Estimated by a model fitted to DFT

[ML-predicted HSE06] monoclinic zirconium oxide, (P_{Zr} + Ge_{Zr}) complex: association energy for Ge_{Zr}²⁻ + P_{Zr}³⁻ ⇌ (Ge_{Zr}–P_{Zr})⁵⁻ (isolated defects minus complex) = -0.34 eV
[surrogate HSE06] 4H-carborundum, (Naᵢ + K_{Si}) complex: association energy for K_{Si}⁻ + Naᵢ⁺ ⇌ (K_{Si}–Naᵢ)⁰ (isolated defects minus complex) = 1.23 eV